Surrogate-model predictions

ML-estimated r2SCAN+rVV10 run on P4/mmm CoPt(001) deposited on Cmcm La3TaO7(100) (remark: this method failed a lab check: work of separation) finished: ideal work of separation = 0.75 J m⁻²
ML-estimated r2SCAN+rVV10 run on P42/mnm CrO2(100) deposited on Fdd2 Sr3P4(110) (remark: this method failed a lab check: work of separation) finished: ideal work of separation = 1.52 J m⁻²
ML-estimated r2SCAN+rVV10 run on Fm-3m Co2MnSi(110) deposited on P6/mmm ZrB2(0001) finished: ideal work of separation = 4.62 J m⁻²
ML-estimated r2SCAN+rVV10 run on P-6m2 LiPd(10-10) deposited on Pnnm RuAs2(010) (remark: this method failed a lab check: work of separation) finished: ideal work of separation = 2.46 J m⁻²
ML-estimated r2SCAN+rVV10 run on Fm-3m NdTe(100) deposited on P42/mnm ZnF2(110) (remark: this method failed a lab check: work of separation) finished: ideal work of separation = 1.08 J m⁻²
ML-estimated r2SCAN+rVV10 run on R-3c Cr2O3(0001) deposited on F-43m InAs(111)A finished: ideal work of separation = 1.05 J m⁻²
ML-estimated r2SCAN+rVV10 run on Fm-3m PrH2(111) deposited on Fm-3m Pd(100) finished: ideal work of separation = 3.34 J m⁻²
ML-estimated r2SCAN+rVV10 run on P213 RhSi(111) deposited on P6322 Ni3N(0001) finished: ideal work of separation = 3.92 J m⁻²
ML-estimated r2SCAN+rVV10 run on Pm-3m NdZn(110) deposited on P4mm PbTiO3(210) (remark: this method failed a lab check: work of separation) finished: ideal work of separation = 2.2 J m⁻²
ML-estimated r2SCAN+rVV10 run on Fm-3m NaCl(100) deposited on Fd-3m MgIn2S4(100) finished: ideal work of separation = 0.21 J m⁻²
ML-estimated r2SCAN+rVV10 run on Ce(111)/MnP-structured PtSi(111) stack (remark: this method has passed no lab check, and failed one on pairs that react) finished: ideal work of separation = 3.2 J m⁻²
ML-estimated r2SCAN+rVV10 run on Sc(0001)/N-terminated ε-Fe2N-structured Ta2N(11−21) stack (remark: this method has passed no lab check, and failed one on pairs that react) finished: ideal work of separation = 3.73 J m⁻²
ML-estimated r2SCAN+rVV10 run on Cmc21 Ge2ON2(010) on P63/mmc MoTe2(0001) finished: ideal work of separation = 0.29 J m⁻²
ML-estimated r2SCAN+rVV10 run on P63/mmc Pt2B(0001) deposited on P63/mmc NiSb(10-10) finished: ideal work of separation = 2.34 J m⁻²
ML-estimated r2SCAN+rVV10 run on Fm-3m Ca(110) deposited on Pm-3m ScAl3(100) finished: ideal work of separation = 1.7 J m⁻²
ML-estimated r2SCAN+rVV10 run on Fm-3m PtSn2(110) on Fm-3m NbN(100) finished: ideal work of separation = 1.42 J m⁻²
ML-estimated r2SCAN+rVV10 run on P63/mmc C(0001) deposited on Pm-3m TmIn3(100) finished: ideal work of separation = 0.84 J m⁻²
ML-estimated r2SCAN+rVV10 run on Cmcm NiB(010) on C2/m BaBiO3(111) (remark: this method failed a lab check: work of separation) finished: ideal work of separation = 1.79 J m⁻²
ML-estimated r2SCAN+rVV10 run on Pmmm KAuO2(010) deposited on P-4m2 AlInP2(100) [zincblende (110)] finished: ideal work of separation = 0.26 J m⁻²
ML-estimated r2SCAN+rVV10 run on P-3m1 Ta2C(01-11) deposited on I4/mcm W5Si3(101) finished: ideal work of separation = 4.79 J m⁻²
ML-estimated r2SCAN+rVV10 run on Fm-3m NiSi2(111) deposited on P63/mmc Zr2InN(10-10) finished: ideal work of separation = 1.9 J m⁻²
ML-estimated r2SCAN+rVV10 run on Cmcm ZrSi2(010) deposited on Fd-3m MgCu2(100) finished: ideal work of separation = 2.85 J m⁻²
ML-estimated r2SCAN+rVV10 run on Fd-3m SrPd2(111) deposited on 4H SiC(11-20) (remark: this method failed a lab check: work of separation) finished: ideal work of separation = 2.41 J m⁻²
ML-estimated r2SCAN+rVV10 run on Pt(111)/Sr-terminated orthorhombic perovskite-structured SrHfO3(010) stack (remark: this method failed a lab check: a work of adhesion's change between two substrates) finished: ideal work of separation = 1.18 J m⁻²
ML-estimated r2SCAN+rVV10 run on P63/mmc K3P(10-10) deposited on R-3m MgAl2Se4(0001) finished: ideal work of separation = 0.25 J m⁻²
ML-estimated r2SCAN+rVV10 run on Pnma PtSi(101) on Pmmn RuB2(110) finished: ideal work of separation = 2.9 J m⁻²
ML-estimated r2SCAN+rVV10 run on Pm-3m HfRu(110) deposited on Pnma SrCaGe(001) (remark: this method failed a lab check: work of separation) finished: ideal work of separation = 1.81 J m⁻²
ML-estimated r2SCAN+rVV10 run on R-3m RbLaO2(10-14) deposited on Fd-3m MgSc2S4(100) finished: ideal work of separation = 1.09 J m⁻²
ML-estimated r2SCAN+rVV10 run on F-43m ZnSe(110) on Pnma LaLuO3(100) finished: ideal work of separation = 1.23 J m⁻²
ML-estimated r2SCAN+rVV10 run on Pna21 ZnSiN2(120) deposited on Pna21 MgSiN2(120) finished: ideal work of separation = 4.88 J m⁻²
ML-estimated r2SCAN+rVV10 run on Pnma ZrPtGe(100) deposited on P4/nmm Bi2OS2(001) (remark: this method failed a lab check: work of separation) finished: ideal work of separation = 2.86 J m⁻²
ML-estimated r2SCAN+rVV10 run on P-3m1 NiTe2(0001) deposited on P63mc Ru7B3(0001) finished: ideal work of separation = 2.9 J m⁻²